At the ML-r²SCAN level, a neutral missing phosphorus atom (Va_P) in orthorhombic Cs2VCdPO7 (No. 38) (phosphorus chemical potential at its upper limit) shows a formation energy of the unrelaxed defect of 17.2 eV.
According to ML-r²SCAN, a neutral missing barium atom (v_Ba) in monoclinic BaAl18As6Ru3Rh4 (No. 8) (barium chemical potential at its upper limit) has a formation energy of the unrelaxed defect of 3.62 eV.